These calculated values have been blurred a little, so none is exact

alpha-alumina, Hf–vacancy complex (Hf_Al–V_O); approximate HSE06; charge-state transition level (1+/0) under the CBM 2.78 eV
baddeleyite (zirconia), Si–Y complex (Si_Zr–Y_Zr); approximate HSE06; charge-state transition level (0/1-) under the CBM 4.53 eV
wurtzite gallium nitride (space group P63mc, No. 186), C–Mn complex (C_N–Mn_Ga); approximate HSE06; charge-state transition level (1-/2-) under the CBM -0.01 eV
zinc-blende GaAs (space group F-43m), As vacancy; approximate HSE06 (remark: v_As can rearrange into a lower defect); charge-state transition level (1+/1-) under the CBM 0.99 eV
beta-silicon nitride, C–O complex (C_Si–O_N); approximate HSE06 (remark: some electrons of C_Si–O_N(-3) may be the host's own); charge-state transition level (2-/3-) under the CBM 0.3 eV
zinc-blende gallium antimonide (space group F-43m, No. 216), Sb vacancy; approximate HSE06 (remark: v_Sb(-1) can rearrange into a lower defect; v_Sb(-2) can rearrange into a lower defect; v_Sb can rearrange into a lower defect; at or just beyond a band edge in HSE06); charge-state transition level (1-/2-) under the CBM 0.46 eV
beta-gallium oxide (space group C2/m, No. 12), N–Si complex (N_O–Si_Ga); approximate HSE06; charge-state transition level (2+/1+) under the CBM 3.54 eV